Estimates, from a fitted model

Columns: ML-estimated θ_D [kelvin]; ML-estimated thermal conductivity [W m⁻¹ K⁻¹]; ML-estimated melting point [kelvins]
ZnIr: 330 90 1700
BaNi0.8Fe3.2Sb12: 276 1.4 1100
BrP3: 214 3.4 590
hexagonal RhSnSm [#189]: 246 8 1800
RhPd2: 348 80 1800
PtGdSb: 252 2.8 1900
Os0.15Co1.1Ge: 399 9 1300
Ni2MnGa3: 336 22 1200
Cl3Co: 228 1.9 520
KSi2As2: 266 4.5 1200
HoPd4S12: 247 3.4 1000
hexagonal InTi3N2 [#194]: 536 9 2200
tetragonal YGa2Pt2 [#129]: 194 22 1500
V2.96Ag0.04SbSe4: 259 1.7 1400
MgSb2Sr2: 226 1.1 1400
Co0.61Fe0.39Sn: 326 4.8 1200